Estimates, from a fitted model

Nominal ML-estimated band gap E_g of SrMnCl₉: 0.83 eV

<!-- CeP0.1V1.9BiO8 ML-estimated forbidden gap: 1.58 eV -->

The ML-estimated fundamental gap exhibited by RbI₀.₈Br₀.₂ is 5.75 electron volts.

Right, the ML-estimated band gap of Ge₂Sb₂Te₄Se₀.₉₉O₀.₀₁ is 0.41 eV.